# Output of a DFT surrogate for real and hypothetical materials (not simulated directly)

Fr$_{2}$N$_{2}$Ti (C2/c, #15); ML-r2SCAN+rVV10; formation energy with spin-orbit coupling: -0.7 eV/atom
argentous fluoride (I4/mmm, #139); ML-r2SCAN meta-GGA; vibrational free energy (50 K): 26 meV/atom
Ca$_{3}$Ag$_{2}$Zn (P4/mmm, #123); ML-r2SCAN meta-GGA; absorption of a small sphere in water (400 to 700 nm): 43 μm²/μm³
Li2Sm2Zn3 (Cmcm); ML-r2SCAN meta-GGA; states at Fermi level: 0.6 per eV per atom